Estimated by a model fitted to DFT

* β-SiC, nearest-neighbour pair of one Cu atom in an interstitial position and substitutional S on the Si site: surrogate HSE06 (remark: shallow levels aren't counted) ε(+3/+1) referenced to the valence band edge 0.8 eV
* germanium, Ge-site Re with an adjacent Ge vacancy, q = +2: surrogate r2SCAN migration enthalpy 1.56 eV
* wurtzite GaN, complex of substitutional Zn on the Ga site and substitutional Na on the Ga site at nearest-neighbour separation: estimated HSE06 binding energy of the pair in charge state -2 -0.09 eV
* wurtzite AlN, Na atom occupying an Al site paired with a Na_i interstitial: surrogate HSE06 binding energy (positive if they attract) (Fermi level at the conduction band's bottom) 1.51 eV